At the ML-r2SCAN with hybrid band edges level, amorphous Al1O1.09N0.27 on InAs (remark: a learned potential made the glass; this method failed a lab check) shows an electron injection barrier of 3.2 eV.
According to ML-r2SCAN with hybrid band edges, the a-Si0.6Be0.4O1.6/4H-SiC insulator-semiconductor interface (remark: a learned potential made the glass; this method failed a lab check) has an electron injection barrier of 2.7 eV.
At the ML-r2SCAN with hybrid band edges level, amorphous Sc1O1.09N0.27 on monolayer MoS2 (remark: a learned potential made the glass; this method failed a lab check) shows an electron injection barrier of 2.5 eV.
According to ML-r2SCAN with hybrid band edges, the a-La0.8Sc0.2O1.5/GaN insulator-semiconductor interface (remark: a learned potential made the glass; this method failed a lab check) has an electron injection barrier of 1.7 eV.